| Formula | Theory | Remark | Result |
|---|---|---|---|
| CaGeO3/KTaO3 heterojunction (substrate: SrTiO3(001)) | an ML model of a dielectric-dependent hybrid with spin–orbit coupling | this method failed a lab check | conduction band offset of KTaO3 with respect to CaGeO3 -0.1 eV |
| BaSn0.5Ti0.5O3/Ba0.5Sr0.5HfO3 on NdScO3(001) | an ML model of a dielectric-dependent hybrid with spin–orbit coupling | this method failed a lab check | conduction band offset of Ba0.5Sr0.5HfO3 with respect to BaSn0.5Ti0.5O3 0.9 eV |
| Sr0.5Ca0.5TiO3/NaNbO3 heterojunction (substrate: LaAlO3(001)) | an ML model of a dielectric-dependent hybrid with spin–orbit coupling | this method failed a lab check | conduction band offset of NaNbO3 with respect to Sr0.5Ca0.5TiO3 -0.5 eV |
| K0.5Ag0.5TaO3/SrZrO3 heterojunction (substrate: SrHfO3(001)) | an ML model of a dielectric-dependent hybrid with spin–orbit coupling | this method failed a lab check | conduction band offset of SrZrO3 with respect to K0.5Ag0.5TaO3 1.8 eV |
| β-Al0.75In0.25GaO3/β-(Al0.75Ga0.25)2O3 heterojunction (substrate: β-Ga2O3(010)) | an ML model of a dielectric-dependent hybrid with spin–orbit coupling | this method failed a lab check | conduction band offset of β-Al1.5Ga0.5O3 with respect to β-Al0.75In0.25GaO3 1.0 eV |
| Ba0.5Sr0.5HfO3/CaGeO3 on SrTiO3(001) | an ML model of a dielectric-dependent hybrid with spin–orbit coupling | this method failed a lab check | conduction band offset of CaGeO3 with respect to Ba0.5Sr0.5HfO3 -2.0 eV |
| Ba0.5Pb0.5Hf0.75Ti0.25O3/PbTiO3 heterojunction (substrate: LaScO3(001)) | an ML model of a dielectric-dependent hybrid with spin–orbit coupling | this method failed a lab check | conduction band offset of PbTiO3 with respect to Ba0.5Pb0.5Hf0.75Ti0.25O3 -0.9 eV |
| KNbO3/BiAl0.5Ga0.5O3 heterojunction (substrate: BaSn0.25Ti0.75O3(001)) | an ML model of a dielectric-dependent hybrid with spin–orbit coupling | this method failed a lab check | conduction band offset of BiAl0.5Ga0.5O3 with respect to KNbO3 0.5 eV |
| β-(Al0.375Ga0.625)2O3/β-AlGaO3 heterojunction (substrate: β-Al0.5Ga1.5O3(010)) | an ML model of a dielectric-dependent hybrid with spin–orbit coupling | this method failed a lab check | conduction band offset of β-AlGaO3 with respect to β-Al0.75Ga1.25O3 0.3 eV |
| BiScO3/Sr0.5Pb0.5ZrO3 heterojunction (substrate: LaAl0.75In0.25O3(001)) | an ML model of a dielectric-dependent hybrid with spin–orbit coupling | this method failed a lab check | conduction band offset of Sr0.5Pb0.5ZrO3 with respect to BiScO3 0.5 eV |
| PbGeO3/KNbO3 heterojunction (substrate: La0.5Y0.5AlO3(001)) | an ML model of a dielectric-dependent hybrid with spin–orbit coupling | this method failed a lab check | conduction band offset of KNbO3 with respect to PbGeO3 1.1 eV |
| β-(Al0.375Ga0.625)2O3/β-Al0.5In0.25Ga1.25O3 heterojunction (substrate: β-Al0.75Ga1.25O3(010)) | an ML model of a dielectric-dependent hybrid with spin–orbit coupling | this method failed a lab check | conduction band offset of β-Al0.5In0.25Ga1.25O3 with respect to β-Al0.75Ga1.25O3 -0.6 eV |
| CaZr0.25Ti0.75O3/BaZrO3 heterojunction (substrate: SrTiO3(001)) | an ML model of a dielectric-dependent hybrid with spin–orbit coupling | this method failed a lab check | conduction band offset of BaZrO3 with respect to CaZr0.25Ti0.75O3 0.9 eV |
| Y0.5Bi0.5Sc0.75Lu0.25O3/SrTiO3 heterojunction (substrate: PbSnO3(001)) | an ML model of a dielectric-dependent hybrid with spin–orbit coupling | this method failed a lab check | conduction band offset of SrTiO3 with respect to Y0.5Bi0.5Sc0.75Lu0.25O3 -1.3 eV |
| CaTi0.5Ge0.5O3/BiGaO3 heterojunction (substrate: LaScO3(001)) | an ML model of a dielectric-dependent hybrid with spin–orbit coupling | this method failed a lab check | conduction band offset of BiGaO3 with respect to CaTi0.5Ge0.5O3 -0.3 eV |
| CaZrO3/KTa0.75Sb0.25O3 on LSAT(001) | an ML model of a dielectric-dependent hybrid with spin–orbit coupling | this method failed a lab check | conduction band offset of KTa0.75Sb0.25O3 with respect to CaZrO3 -2.1 eV |
| KNbO3/SrHf0.5Sn0.5O3 heterojunction (substrate: YScO3(001)) | an ML model of a dielectric-dependent hybrid with spin–orbit coupling | this method failed a lab check | conduction band offset of SrHf0.5Sn0.5O3 with respect to KNbO3 3.4 eV |
| Ca0.5Pb0.5HfO3/SrZr0.75Hf0.25O3 heterojunction (substrate: Y0.5Bi0.5Sc0.75Lu0.25O3(001)) | an ML model of a dielectric-dependent hybrid with spin–orbit coupling | this method failed a lab check | conduction band offset of SrZr0.75Hf0.25O3 with respect to Ca0.5Pb0.5HfO3 0.1 eV |
| BaHf0.5Ge0.5O3/SrZrO3 heterojunction (substrate: Ba0.5Pb0.5Sn0.5Ti0.5O3(001)) | an ML model of a dielectric-dependent hybrid with spin–orbit coupling | this method failed a lab check | conduction band offset of SrZrO3 with respect to BaHf0.5Ge0.5O3 -0.6 eV |
| Sr0.5Pb0.5TiO3/K0.5Ag0.5Ta0.75Sb0.25O3 heterojunction (substrate: AgNbO3(001)) | an ML model of a dielectric-dependent hybrid with spin–orbit coupling | this method failed a lab check | conduction band offset of K0.5Ag0.5Ta0.75Sb0.25O3 with respect to Sr0.5Pb0.5TiO3 0.2 eV |
| SrZr0.5Sn0.5O3/Sr0.5Pb0.5TiO3 heterojunction (substrate: Ba0.5Pb0.5Hf0.25Sn0.75O3(001)) | an ML model of a dielectric-dependent hybrid with spin–orbit coupling | this method failed a lab check | conduction band offset of Sr0.5Pb0.5TiO3 with respect to SrZr0.5Sn0.5O3 -2.5 eV |
| PbHf0.75Sn0.25O3/K0.5Ag0.5Ta0.75Sb0.25O3 heterojunction (substrate: SrTiO3(001)) | an ML model of a dielectric-dependent hybrid with spin–orbit coupling | this method failed a lab check | conduction band offset of K0.5Ag0.5Ta0.75Sb0.25O3 with respect to PbHf0.75Sn0.25O3 -0.1 eV |
| PbZr0.25Sn0.75O3/CaSnO3 heterojunction (substrate: KTa0.75Sb0.25O3(001)) | an ML model of a dielectric-dependent hybrid with spin–orbit coupling | this method failed a lab check | conduction band offset of CaSnO3 with respect to PbZr0.25Sn0.75O3 0.2 eV |
| BaTiO3/SrZr0.75Ge0.25O3 heterojunction (substrate: LaScO3(001)) | an ML model of a dielectric-dependent hybrid with spin–orbit coupling | this method failed a lab check | conduction band offset of SrZr0.75Ge0.25O3 with respect to BaTiO3 2.2 eV |
| β-AlGaO3/β-Ga2O3 heterojunction (substrate: β-Al1.25In0.5Ga0.25O3(010)) | an ML model of a dielectric-dependent hybrid with spin–orbit coupling | this method failed a lab check | conduction band offset of β-Ga2O3 with respect to β-AlGaO3 -1.1 eV |
| β-AlIn0.5Ga0.5O3/β-(Al0.75Ga0.25)2O3 heterojunction (substrate: β-Al0.5In0.25Ga1.25O3(−201)) | an ML model of a dielectric-dependent hybrid with spin–orbit coupling | this method failed a lab check | conduction band offset of β-Al1.5Ga0.5O3 with respect to β-AlIn0.5Ga0.5O3 0.8 eV |
| Ca0.5Pb0.5HfO3/BiAl0.25Sc0.75O3 heterojunction (substrate: CaHfO3(001)) | an ML model of a dielectric-dependent hybrid with spin–orbit coupling | this method failed a lab check | conduction band offset of BiAl0.25Sc0.75O3 with respect to Ca0.5Pb0.5HfO3 -1.2 eV |
| La0.5Bi0.5ScO3/CaSnO3 on YInO3(001) | an ML model of a dielectric-dependent hybrid with spin–orbit coupling | this method failed a lab check | conduction band offset of CaSnO3 with respect to La0.5Bi0.5ScO3 -0.6 eV |
| SrZrO3/Ba0.5Pb0.5TiO3 on BaTiO3(001) | an ML model of a dielectric-dependent hybrid with spin–orbit coupling | this method failed a lab check | conduction band offset of Ba0.5Pb0.5TiO3 with respect to SrZrO3 -1.9 eV |
| KTa0.5Sb0.5O3/PbZr0.25Sn0.75O3 on PbGeO3(001) | an ML model of a dielectric-dependent hybrid with spin–orbit coupling | this method failed a lab check | conduction band offset of PbZr0.25Sn0.75O3 with respect to KTa0.5Sb0.5O3 -0.9 eV |
| β-In0.25Ga1.75O3/β-Al1.25Ga0.75O3 on β-AlIn0.25Ga0.75O3(−201) | an ML model of a dielectric-dependent hybrid with spin–orbit coupling | this method failed a lab check | conduction band offset of β-Al1.25Ga0.75O3 with respect to β-In0.25Ga1.75O3 1.1 eV |
| β-(Al0.25Ga0.75)2O3/β-(Al0.625Ga0.375)2O3 heterojunction (substrate: β-Al1.25In0.25Ga0.5O3(010)) | an ML model of a dielectric-dependent hybrid with spin–orbit coupling | this method failed a lab check | conduction band offset of β-Al1.25Ga0.75O3 with respect to β-Al0.5Ga1.5O3 0.8 eV |